Machine-learning estimates for possibly hypothetical materials (not simulated directly).

Compound; Functional; Remark; Young's modulus E [GPa]
amorphous Ga₀.₇₁Te₀.₁₄Mo₀.₁Ge₀.₀₅; ML-r²SCAN+rVV10; a learned potential made the glass; 71
amorphous Ti₀.₃₇Ta₀.₂₄P₀.₂₃Y₀.₁₆O₂.₁₆; ML-r²SCAN+rVV10; a learned potential made the glass; 89
amorphous Ti₀.₅₉Mg₀.₂₈Si₀.₁₃O₁.₇₂; ML-r²SCAN+rVV10; a learned potential made the glass; 115
amorphous Ni62N21Zr17; ML-r²SCAN; "a learned potential made the glass; the modulus is about 15% above a fully relaxed glass's"; 131
amorphous Hf₀.₅₈Ta₀.₂₅Si₀.₁₇O₂.₁₂; ML-r²SCAN+rVV10; a learned potential made the glass; 114
amorphous Zn₀.₆₅Al₀.₁₉Sn₀.₁₆O₁.₂₅₅; ML-r²SCAN+rVV10; a learned potential made the glass; 108
amorphous Si34As9Te37Se20; ML-r²SCAN+rVV10; a learned potential made the glass; 18
amorphous As₀.₄₃Se₀.₄₂S₀.₁₅; ML-r²SCAN+rVV10; a learned potential made the glass; 15
amorphous B₀.₄₃N₀.₃P₀.₂₇ (mass density 2.064 g cm⁻³); ML-r²SCAN+rVV10; a learned potential made the glass; 129
amorphous Se₀.₈₁S₀.₁₂Ga₀.₀₇; ML-r²SCAN+rVV10; a learned potential made the glass; 13
amorphous Ti59Ba27Ta14 oxide; ML-r²SCAN+rVV10; a learned potential made the glass; 80
amorphous Te₀.₉₁In₀.₀₉; ML-r²SCAN+rVV10; a learned potential made the glass; 20
amorphous Se₀.₅₁Sb₀.₃₂As₀.₁₇; ML-r²SCAN+rVV10; a learned potential made the glass; 19
amorphous Sn₀.₄₈In₀.₃₉Sr₀.₁₃O₁.₆₇; ML-r²SCAN+rVV10; a learned potential made the glass; 107
amorphous Nb66Hf17Ti11La6 oxide; ML-r²SCAN+rVV10; a learned potential made the glass; 84
amorphous Si₀.₅₅Ca₀.₂₄Sr₀.₂₁O₁.₅₅; ML-r²SCAN+rVV10; a learned potential made the glass; 67